Machine-learning estimates, not calculations

We ran surrogate HSE06 on the first-neighbour pair formed by the C-on-La substitution and a single Ti atom replacing La in rhombohedral LaAlO3 and found that its stabilization energy of the pair in C_La(-1) + Ti_La(0) → C_La–Ti_La(-1) is 0.95 eV. We ran surrogate HSE06 on Te in place of one Si atom next to a Co interstitial in silicon and found that its binding energy evaluated at the valence band's top is -0.83 eV. We ran ML-HSE06 on Ca replacing a Zn atom beside B at a Ga site in InGaZnO4 in P2/m (an ordered alloy) and found that its neutral complex dissociation energy is 0.31 eV. When the V_Si-N_i complex in α-quartz SiO2 is calculated with ML-HSE06, the binding energy (positive if they attract) (v_Si(0) + N_i(-1) → v_Si–N_i(-1)) is 4.91 eV. We ran ML-estimated HSE06 on the nearest-neighbour pair of the I-on-C substitution and a single P atom replacing C in 4H-SiC and found that its binding energy (positive if they attract) (I_C(+2) + P_C(+1) → I_C–P_C(+3)) is -0.86 eV. We ran ML-predicted HSE06 on substitutional Be on the Ga sublattice next to a Cr interstitial in wurtzite GaN in P63mc and found that its stabilization energy of the pair in Be_Ga(-1) + Cr_i(+2) → Be_Ga–Cr_i(+1) is 2.16 eV. When one Ti atom in place of a host Sn atom paired with the Ca_Sn substitutional defect at nearest-neighbour distance in rutile SnO2 is calculated with estimated HSE06 (remark: shallow levels aren't counted), the energy of the +1/0 transition below the conduction band bottom is 2.23 eV. We ran ML-HSE06 on a complex of Sc on the Al sublattice and the C-on-O substitution at nearest-neighbour separation in α-Al2O3 in R-3c and found that its binding energy associated with C_O(0) + Sc_Al(0) → C_O–Sc_Al(0) is 0.22 eV. We ran ML-predicted HSE06 on a complex of an As_Ge substitution and S in place of one O atom in rutile GeO2 in P42/mnm (remark: shallow levels aren't counted) and found that its transition level below conduction band (+1/-1) is 0.3 eV. When an extra F atom between lattice sites and the N-on-S substitution side by side in zinc-blende ZnS is calculated with ML-predicted HSE06, the binding energy (attraction positive) for N_S(-1) + F_i(-1) → N_S–F_i(-2) is -0.36 eV. We ran ML-HSE06 on an extra Co atom between lattice sites directly beside Ti at a site normally held by Zr in monoclinic ZrO2 (remark: shallow levels aren't counted) and found that its transition level above valence band (-1/-2) is 4.95 eV. When a nearest-neighbor pair of a Sn_Ga substitution and rhenium in place of one gallium atom in beta-Ga2O3 in C2/m is calculated with estimated HSE06, the binding energy (positive if they attract) (Re_Ga(+1) + Sn_Ga(+1) → Re_Ga–Sn_Ga(+2)) is -0.36 eV.